Output of a DFT surrogate for materials that may not exist

We ran ML-DFT (r2SCAN) on a (101) slab of monoclinic As2TeS2 [C2/c, No. 15] and found that its ionization potential is 5.49 eV.
We ran ML-r2SCAN+rVV10 on a (101) slab of monoclinic Zn2Al2Te5 [C2, No. 5] and found that its ionization potential is 5.55 eV.
We ran ML-DFT (r2SCAN) on a (001) slab of monoclinic Sr8La3Ta4AuO24 [C2/m, No. 12] and found that its ionization potential is 4.14 eV.
When a (11-20) slab of rhombohedral Ca2Y2O5 [R-3m, No. 166] is calculated with ML-r2SCAN+rVV10, the ionization potential is 4.68 eV.
We ran ML-r2SCAN+rVV10 on a (100) slab of tetragonal KZnPSe4 [I-4, No. 82] and found that its ionization potential is 5.87 eV.
When a (102) slab of monoclinic ordered In0.875Ga0.125As [C2, No. 5] is calculated with ML-r2SCAN+rVV10, the ionization potential is 5.10 eV.
We ran ML-r2SCAN+U+rVV10 on a (011) slab of monoclinic NiMoO4 [P2/c, No. 13] and found that its ionization potential is 7.06 eV.
We ran ML-r2SCAN+rVV10 on a (100) slab of tetragonal CuTaF6 [I4/m, No. 87] and found that its ionization potential is 5.37 eV.
When a (001) slab of monoclinic KCoCrSe3 [P2_1/m, No. 11] is calculated with ML-r2SCAN+D4, the ionization potential is 3.47 eV.
When a (001) slab of monoclinic Ba2ZnSbAs [P2_1/m, No. 11] is calculated with ML-r2SCAN+rVV10, the ionization potential is 2.66 eV.
When the (0001) surface of SiS2F12 [R-3] is calculated with ML-r2SCAN+rVV10, the ionization potential is 8.46 eV.
We ran ML-r2SCAN+rVV10 on a (011) slab of monoclinic CaZnCd2S4 [Pc, No. 7] and found that its ionization potential is 6.02 eV.
When a (010) slab of triclinic C7H9NO6S [P-1, No. 2] is calculated with ML-DFT (r2SCAN), the ionization potential is 6.27 eV.
When a (101) slab of tetragonal CdGeSe2 [I-42d, No. 122] is calculated with ML-r2SCAN+rVV10, the ionization potential is 5.08 eV.
We ran ML-DFT (r2SCAN) on a (100) slab of monoclinic Li2ZnF4 [C2/m, No. 12] and found that its ionization potential is 8.12 eV.
When a (001) slab of triclinic ZrO(C2O4) [P-1, No. 2] is calculated with ML-r2SCAN+rVV10, the ionization potential is 7.58 eV.